Approximate values from a learned model

Ba2VAgO2F10 in #2; ML-DFT (r2SCAN); magnon energy bandwidth: 20 meV